{"formula": "Al2Zn2MgN4", "sg": "#164", "case": "neutral V_N, N-rich conditions", "xc": "ML-r2SCAN", "formation enthalpy [eV]": 2.8}
{"formula": "Ti", "sg": "P63/mmc", "case": "dilute Ga solute", "xc": "ML-r2SCAN", "solution energy relative to the elemental solute [eV]": -1.1}
{"formula": "IrCuF6", "sg": "#148", "case": "Cu_Ir + Ir_Cu antisite pair, charge: 0", "xc": "ML-r2SCAN", "swap energy ΔE_swap for two nearby atoms [eV]": 1.5}
{"formula": "Bi3Y4O(100) slab", "sg": "#13", "xc": "ML-r2SCAN+rVV10", "surface energy γ [J/m2]": 0.8}
{"formula": "Sc2Ba3Sb4", "sg": "#12", "xc": "ML-r2SCAN+rVV10", "estimated VBM–CBM gap [eV]": 0.1}
{"formula": "Zn0.75Mg0.25S0.5Se0.5/InxGa1−xAs (x = 0.1875) heterostructure, (001) orientation, at the in-plane lattice constant of AlAs", "xc": "ML-HSE06+SOC", "remark": "this method failed a lab check", "conduction-band offset (In0.1875Ga0.8125As minus Zn0.75Mg0.25S0.5Se0.5) [eV]": -0.4}
{"formula": "Ta3W2Si3(031) slab", "sg": "#72", "xc": "ML-r2SCAN", "vacuum work function [eV]": 4.4}
{"formula": "NiSi on amorphous Al2O3", "xc": "ML-r2SCAN", "remark": "a learned potential made the glass; this method failed a lab check", "effective work function (EWF) [eV]": 4.3}
{"formula": "AgMg (110)/YF3 (001) stack", "xc": "ML-r2SCAN+rVV10", "remark": "this method failed a lab check", "reversible work per unit area to separate the interface into two free surfaces [J/m2]": 0.9}
{"formula": "V5Mg2Ag3O16", "sg": "#15", "xc": "ML-r2SCAN", "effective mass of electrons [mₑ]": 7}
{"formula": "ZnHgKRbAs2(10-11) slab", "sg": "#156", "xc": "ML-BEEF-vdW, on RPBE's structures", "HCOO adsorption energy (BEEF-vdW) [eV]": -1.4}
{"formula": "VB2 on CdS(0001)", "xc": "ML-r2SCAN with HSE06 band edges", "remark": "this method failed a lab check", "electron Schottky barrier [eV]": -0.1}